Calculated results with some random noise added

Within approximate HSE06, Sc on Si's site next to interstitial O in 4H-SiC (space group P63mc) is found to have a complex binding energy (n-type limit, EF = Ec, energy released on pairing) of -0.1 eV. An Al–vacancy defect pair (Al_Ga–Va_N) in gallium nitride GaN was studied in approximate HSE06, where its complex binding energy (n-type limit, EF = Ec, energy released on pairing) equals -0.29 eV. Within approximate HSE06, a Ba–F defect pair (Ba_Hf–F_O) in baddeleyite-type HfO2 (remark: the host may rearrange around Ba_Hf–F_O(+2); a lower state of Ba_Hf–F_O(+2) may be missing; the host may rearrange around Ba_Hf(+1); a lower state of Ba_Hf(+1) may be missing) is found to have a complex binding energy (Fermi level at the host's own trapped hole's level, energy released on pairing) of 0.29 eV.